In0.0625Al0.9375N/In0.1875Al0.5625Ga0.25N heterojunction grown on GaN(0001) by ML-HSE06 + SOC (remark: this method failed a lab check) => conduction-band edge of the second layer above that of the first layer -0.93 eV
In0.4375Ga0.5625As/Al0.8125Ga0.1875P on GaAs(001) by ML-HSE06 + SOC (remark: this method failed a lab check) => conduction-band edge of the second layer above that of the first layer 0.12 eV
aluminum phosphide/In0.4375Ga0.5625P heterojunction grown on InP(001) by ML-HSE06 + SOC (remark: this method failed a lab check) => conduction-band edge of the second layer above that of the first layer 0.25 eV
InN0.0625Sb0.9375/Al0.375Ga0.625P heterojunction grown on InP0.9375Sb0.0625(001) by ML-HSE06 + SOC (remark: this method failed a lab check) => conduction-band edge of the second layer above that of the first layer -0.07 eV
In0.8125Al0.1875P/In0.3125Ga0.6875As heterojunction grown on InP(110) by ML-HSE06 + SOC (remark: this method failed a lab check) => conduction-band edge of the second layer above that of the first layer -0.52 eV
Al0.6875Ga0.3125Sb/In0.0625Al0.9375Sb on Al0.4375Ga0.5625Sb(001) by ML-HSE06 + SOC (remark: this method failed a lab check) => conduction-band edge of the second layer above that of the first layer 0.00 eV
Al0.0625Ga0.9375As/InAs on InP(001) by ML-HSE06 + SOC (remark: this method failed a lab check) => conduction-band edge of the second layer above that of the first layer -0.42 eV
GaAs0.3125Sb0.6875/In0.25Al0.75As0.875Sb0.125 heterojunction grown on In0.375Ga0.625As(001) by ML-HSE06 + SOC (remark: this method failed a lab check) => conduction-band edge of the second layer above that of the first layer 0.16 eV
Al0.0625In0.9375As0.5625Sb0.4375/In0.6875Ga0.3125As0.5625P0.4375 on In0.3125Ga0.6875As(110) by ML-HSE06 + SOC (remark: this method failed a lab check) => conduction-band edge of the second layer above that of the first layer 0.08 eV
Si0.3125Ge0.6875/Al0.4375Ga0.5625As heterojunction grown on Si0.5Ge0.5(001) by ML-HSE06 + SOC (remark: this method failed a lab check) => conduction-band edge of the second layer above that of the first layer 0.21 eV
InAs0.5P0.5/In0.25Al0.75As heterojunction grown on InP(110) by ML-HSE06 + SOC (remark: this method failed a lab check) => conduction-band edge of the second layer above that of the first layer 0.67 eV
In0.875Ga0.125As/In0.1875Al0.0625Ga0.75As on InP(001) by ML-HSE06 + SOC (remark: this method failed a lab check) => conduction-band edge of the second layer above that of the first layer 0.31 eV
magnesium sulfide/Al0.625Ga0.375As heterojunction grown on GaAs(110) by ML-HSE06 + SOC (remark: this method failed a lab check) => conduction-band edge of the second layer above that of the first layer -0.08 eV
In0.125Al0.875Sb/gallium phosphide heterojunction grown on InP(001) by ML-HSE06 + SOC (remark: this method failed a lab check) => conduction-band edge of the second layer above that of the first layer -0.47 eV
Zn0.4375Cd0.5625Se/CdS0.6875Te0.3125 heterojunction grown on CdSe(001) by ML-HSE06 + SOC (remark: this method failed a lab check) => conduction-band edge of the second layer above that of the first layer -0.05 eV
Hg0.5625Cd0.4375S/In0.75Al0.25As0.75Sb0.25 on InAs(001) by ML-HSE06 + SOC (remark: this method failed a lab check) => conduction-band edge of the second layer above that of the first layer 0.53 eV
Zn0.3125Cd0.6875Se/Hg0.1875Zn0.8125Se0.25Te0.75 heterojunction grown on GaSb(001) by ML-HSE06 + SOC (remark: this method failed a lab check) => conduction-band edge of the second layer above that of the first layer 0.50 eV
aluminum phosphide/GaAs0.1875P0.8125 heterojunction grown on GaAs(001) by ML-HSE06 + SOC (remark: this method failed a lab check) => conduction-band edge of the second layer above that of the first layer 0.43 eV
gallium nitride/In0.375Al0.5625Ga0.0625N heterojunction grown on ZnO(0001) by ML-HSE06 + SOC (remark: this method failed a lab check) => conduction-band edge of the second layer above that of the first layer -0.36 eV
Si0.40625Ge0.59375/In0.875Al0.125As0.375P0.625 on InP(001) by ML-HSE06 + SOC (remark: this method failed a lab check) => conduction-band edge of the second layer above that of the first layer 0.19 eV
Al0.75Ga0.25As/In0.0625Ga0.9375As0.6875Sb0.3125 heterojunction grown on InP(001) by ML-HSE06 + SOC (remark: this method failed a lab check) => conduction-band edge of the second layer above that of the first layer -0.40 eV
GaAs0.875P0.125/Si0.125Ge0.875 on GaAs0.875P0.125(001) by ML-HSE06 + SOC (remark: this method failed a lab check) => conduction-band edge of the second layer above that of the first layer -0.04 eV
Hg0.5625Zn0.3125Mg0.125Se/Al0.25Ga0.75As0.5Sb0.5 heterojunction grown on InP(110) by ML-HSE06 + SOC (remark: this method failed a lab check) => conduction-band edge of the second layer above that of the first layer 1.00 eV
In0.125Ga0.875As0.125Sb0.875/In0.375Al0.625As heterojunction grown on GaSb(110) by ML-HSE06 + SOC (remark: this method failed a lab check) => conduction-band edge of the second layer above that of the first layer -0.20 eV
Si0.75Ge0.25/Si0.96875Ge0.03125 on Si0.75Ge0.25(001) by ML-HSE06 + SOC (remark: this method failed a lab check) => conduction-band edge of the second layer above that of the first layer -0.18 eV
ZnS0.1875Te0.8125/ZnS0.4375Te0.5625 on InP(001) by ML-HSE06 + SOC (remark: this method failed a lab check) => conduction-band edge of the second layer above that of the first layer -0.15 eV
In0.0625Ga0.9375As0.75Sb0.25/In0.625Al0.375As heterojunction grown on InAs0.75P0.25(110) by ML-HSE06 + SOC (remark: this method failed a lab check) => conduction-band edge of the second layer above that of the first layer 0.28 eV
In0.625Al0.375As0.375P0.625/In0.5Ga0.5As0.9375P0.0625 on GaAs(001) by ML-HSE06 + SOC (remark: this method failed a lab check) => conduction-band edge of the second layer above that of the first layer -0.53 eV
In0.625Ga0.375P/Zn0.6875Mg0.3125Se heterojunction grown on AlAs0.25P0.75(001) by ML-HSE06 + SOC (remark: this method failed a lab check) => conduction-band edge of the second layer above that of the first layer 0.10 eV
gallium arsenide/Ge0.90625Sn0.09375 heterojunction grown on Si(001) by ML-HSE06 + SOC (remark: this method failed a lab check) => conduction-band edge of the second layer above that of the first layer -0.11 eV
aluminum phosphide/ZnS0.125Se0.5Te0.375 heterojunction grown on Zn0.875Cd0.125Se(001) by ML-HSE06 + SOC (remark: this method failed a lab check) => conduction-band edge of the second layer above that of the first layer 0.48 eV
ZnS0.8125Te0.1875/ZnS0.625Te0.375 on Ge(110) by ML-HSE06 + SOC (remark: this method failed a lab check) => conduction-band edge of the second layer above that of the first layer 0.15 eV